Estimates, from a fitted model

# ML-estimated coefficient of thermal conductivity [W/(cm K)]; ML-estimated Young's modulus [GPa]
Ca2HgMoO6 = 0.0170, 102
ZnSnP0.75As1.25 = 0.0298, 89
HgTe0.81S0.19 = 0.0062, 37.4
Pt16Se7 = 0.123, 125
Zr1.02Sc0.1Ir0.98Sb0.9 = 0.054, 180
Sc1.49Ho0.51Si2O7 = 0.052, 199
PdTa2O6 = 0.070, 212
KDy(WO4)2 = 0.0289, 99
KTl2I3 (space group R-3, no. 148) = 0.00345, 17.0
CoTmSb = 0.0238, 136
CsRbSe = 0.0072, 16.0
SiBa4Br4O4 = 0.0104, 46.5
ZnPdFe = 0.385, 135
Tb2Fe2SnO7 = 0.0229, 162
LaAsSe2O = 0.0145, 62
HoBiS (space group F-43m) = 0.142, 74